Neural-network predictions for materials that may not exist (not calculations).

P63/mmc YSF(10-10) on R-3m MoB2(10-14) by ML-r2SCAN+rVV10 (remark: this method failed a lab check) => separation work 0.89 J/m^2
SiC2N4(110) on a TaB2(10-12) substrate by ML-r2SCAN+rVV10 (remark: this method failed a lab check) => separation work 1.37 J/m^2
Pnma Rb2ZnCl4(001) on P4/nmm Bi2OS2(001) by ML-r2SCAN+rVV10 (remark: this method failed a lab check) => separation work 0.23 J/m^2
P-4m2 AlGaAs2(100) [zincblende (110)] on F-43m ZnS(100) by ML-r2SCAN+rVV10 (remark: this method failed a lab check) => separation work 1.08 J/m^2
CsF(110) on a ferroelectric orthorhombic HfO2(110) substrate by ML-r2SCAN+rVV10 (remark: this method failed a lab check) => separation work 1.24 J/m^2
ZnF2(100) on an YGa2(11-20) substrate by ML-r2SCAN+rVV10 (remark: this method failed a lab check) => separation work 1.76 J/m^2
Nb(111) on a PbI2(0001) [4H polytype] substrate by ML-r2SCAN+rVV10 (remark: this method failed a lab check) => separation work 0.83 J/m^2
Ia-3 Mg3P2(110) on P213 RuGe(100) by ML-r2SCAN+rVV10 (remark: this method failed a lab check) => separation work 1.98 J/m^2
Mg(0001) on a Cu2CdSiSe4(110) substrate by ML-r2SCAN+rVV10 (remark: this method failed a lab check) => separation work 0.64 J/m^2
Im-3m Nb(100) on P63/mcm Zr5Al3C(10-10) by ML-r2SCAN+rVV10 (remark: this method failed a lab check) => separation work 3.56 J/m^2
C2/m Y2Si2O7(010) on Fm-3m MgO(100) by ML-r2SCAN+rVV10 (remark: this method failed a lab check) => separation work 1.11 J/m^2
CaF2(111) on a RuB2(110) substrate by ML-r2SCAN+rVV10 (remark: this method failed a lab check) => separation work 0.69 J/m^2
Fm-3m LiI(110) on Pnma BaH2(100) by ML-r2SCAN+rVV10 (remark: this method failed a lab check) => separation work 0.65 J/m^2
HoRh(110) on a Sc5Si3(10-10) substrate by ML-r2SCAN+rVV10 (remark: this method failed a lab check) => separation work 2.80 J/m^2
P-6m2 WN(0001) on I4/mmm TiGa3(101) by ML-r2SCAN+rVV10 (remark: this method failed a lab check) => separation work 5.02 J/m^2
C2/m CuAl(11-2) on P-3m1 BaMg2As2(0001) by ML-r2SCAN+rVV10 (remark: this method failed a lab check) => separation work 1.40 J/m^2
AlInN2(110) [wurtzite (10-10)] on an InBO3(10-14) substrate by ML-r2SCAN+rVV10 (remark: this method failed a lab check) => separation work 1.87 J/m^2
MgPd(110) on a BeSe(100) substrate by ML-r2SCAN+rVV10 (remark: this method failed a lab check) => separation work 1.15 J/m^2
TaC(100) on a monoclinic Ga2O3(100) substrate by ML-r2SCAN+rVV10 (remark: this method failed a lab check) => separation work 1.21 J/m^2
P212121 KAs(001) on F-43m BeS(110), fit 2 by ML-r2SCAN+rVV10 (remark: this method failed a lab check) => separation work 0.20 J/m^2
Li2PdO2(001) on a Cu2ZnSnS4(100) substrate by ML-r2SCAN+rVV10 (remark: this method failed a lab check) => separation work 0.36 J/m^2
CuScO2(11-20) on a LaSF(001) substrate by ML-r2SCAN+rVV10 (remark: this method failed a lab check) => separation work 0.89 J/m^2
Na2O(110) on a NbTe4(100) substrate by ML-r2SCAN+rVV10 (remark: this method failed a lab check) => separation work 0.48 J/m^2
cubic GeTe(110) on a MoSe2(0001) substrate by ML-r2SCAN+rVV10 (remark: this method failed a lab check) => separation work 0.32 J/m^2
Ir(111) on an YPd3(110) substrate by ML-r2SCAN+rVV10 (remark: this method failed a lab check) => separation work 4.09 J/m^2
MgO(100) on a Sr3P4(010) substrate, lattice match 2 by ML-r2SCAN+rVV10 (remark: this method failed a lab check) => separation work 0.47 J/m^2
LaGa2(0001) on an AlInAs2(100) [zincblende (110)] substrate by ML-r2SCAN+rVV10 (remark: this method failed a lab check) => separation work 2.04 J/m^2
Pt(111) on a GeSb2Se4(0001) (R-3m) substrate by ML-r2SCAN+rVV10 (remark: this method failed a lab check) => separation work 1.36 J/m^2
TiS3(001) on a CaZrO3(100) substrate by ML-r2SCAN+rVV10 (remark: this method failed a lab check) => separation work 0.38 J/m^2
Imm2 Cu2SnTe3(010) on F-43m BP(110) by ML-r2SCAN+rVV10 (remark: this method failed a lab check) => separation work 0.92 J/m^2
Y2BiO2(103) on a RhF3(01-12) substrate by ML-r2SCAN+rVV10 (remark: this method failed a lab check) => separation work 2.37 J/m^2
Pt(111) on an YInO3(10-10) substrate by ML-r2SCAN+rVV10 (remark: this method failed a lab check) => separation work 1.67 J/m^2